Predictions of a model fitted to DFT for real and hypothetical materials (not simulated directly)

With ML-r2SCAN+rVV10 with HSE06 band edges, we obtain for Sb(0001)/monolayer PtTe₂ (remark: this method failed a lab check) an Ec − EF at the interface of 0.41 eV.

With ML-r²SCAN, we obtain for a-W₆₇Zr₁₃Ti₉Si₁₁ (at.%) (remark: a learned potential made the glass) a formation energy per atom of 0.17 eV atom⁻¹.

With ML-r²SCAN, we obtain for NdMnSi2 in Cmcm an average linear thermal expansivity at T = 300 K of 11.8 ppm/K.

Calculations on non-crystalline (SiO₂)₀.₇₄₃(Al₂O₃)₀.₁₄₃(MgO)₀.₁₁₄ with ML-r2SCAN+rVV10 (remark: a learned potential made the glass) yield a Young modulus of 80 GPa.